Within ML-r2SCAN meta-GGA, BiInIr6Sn6Zn [No. 2] is found to have a Fermi-level density of states of 0.353 per eV per atom.
MnPtSi [No. 62] was studied in ML-r2SCAN meta-GGA, where its Fermi-level density of states equals 0.277 per eV per atom.
Ru2ScSn2 [No. 59] was studied in ML-r2SCAN meta-GGA, where its Fermi-level density of states equals 0.569 per eV per atom.
Within ML-r2SCAN meta-GGA, Zn2Ni4PdGe3 [P-4m2] is found to have a Fermi-level density of states of 0.471 per eV per atom.
NbRu2Zr3 [No. 123] was studied in ML-r2SCAN meta-GGA, where its Fermi-level density of states equals 0.643 per eV per atom.
Within ML-r2SCAN meta-GGA, Cu5NiZn6 [No. 71] is found to have a Fermi-level density of states of 0.284 per eV per atom.
Ti4CrCuGe5 [I222] was studied in ML-r2SCAN meta-GGA, where its Fermi-level density of states equals 0.489 per eV per atom.
Within ML-r2SCAN meta-GGA, AuMg4SrYZn4 [No. 12] is found to have a Fermi-level density of states of 0.496 per eV per atom.
Nb3NiSi2 [No. 26] was studied in ML-r2SCAN meta-GGA, where its Fermi-level density of states equals 0.515 per eV per atom.
Within ML-r2SCAN meta-GGA, AuSc4Se2Te [No. 10] is found to have a Fermi-level density of states of 0.600 per eV per atom.
Within ML-r2SCAN+U, O6PtScSr2 [No. 166] is found to have a Fermi-level density of states of 0.351 per eV per atom.
Within ML-r2SCAN meta-GGA, Al6Ge4La6VZr [No. 189] is found to have a Fermi-level density of states of 0.393 per eV per atom.
Within ML-r2SCAN meta-GGA, La2Rh2Zn3 [No. 12] is found to have a Fermi-level density of states of 0.478 per eV per atom.
Within ML-r2SCAN meta-GGA, Ag6LaNi6 [No. 71] is found to have a Fermi-level density of states of 0.602 per eV per atom.
Within ML-r2SCAN meta-GGA, Pd4Pt8Sr [No. 139] is found to have a Fermi-level density of states of 1.16 per eV per atom.
Within ML-r2SCAN meta-GGA, Ti10Sn3As3 [P-62m] is found to have a Fermi-level density of states of 0.691 per eV per atom.